Estimates, from a fitted model

For each compound: ML-estimated energy gap [eV]; ML-estimated formation enthalpy [eV per atom]; ML-estimated incompressibility [GPa]; ML-estimated Debye temperature Θ_D [K]
K0.8Rb1.2TeC2: 2.89 -0.30 19.5 168
Cs2BaGeSe5: 2.23 -1.26 17.3 143
Bi1.88Eu0.12GdO4Cl: 2.28 -2.24 76 274
Cu2C3Si4H5SCl: 2.84 -0.23 30.6 352
SrCaZnSb2 (No. 36): 0.66 -0.90 40.8 234
Al1.9Mn0.1O3: 5.55 -3.42 229 924
Cu0.7Al1.3Se1.9: 2.66 -0.87 57 265
K2TeSe4: 1.65 -0.67 16.8 169
Cu3(PO4)2·8H2O: 3.54 -1.29 38.9 446
Cd0.98Zn0.02S2: 2.34 -0.49 67 267
O6Tb: 2.09 -1.16 26.0 245
Fe0.99Ga0.01O: 1.66 -1.43 152 447
Cs0.76Rb0.24SnI3 (No. 62): 1.53 -1.00 13.3 113
Fe2GeSe4: 0.58 -0.38 40.6 217
GaAs0.99N0.01: 1.31 -0.40 74 343
RuSb1.8As0.2: 0.32 -0.22 119 363